Estimated by a model fitted to DFT

Interstitial Lu atoms with charge +3 in monoclinic ZrO2 was studied in ML-estimated HSE06, where its migration barrier equals 2.13 eV.
Beryllium at a carbon site next to titanium replacing a silicon atom in 4H-SiC (space group P63mc) was studied in ML-estimated HSE06 (remark: shallow levels aren't counted), where its E_C − ε(+1/0) equals 2.76 eV.
Within surrogate HSE06, migration of interstitial titanium in HfO2 (space group P21/c) (monoclinic, charge 0) is found to have an activation energy for migration of 2.55 eV.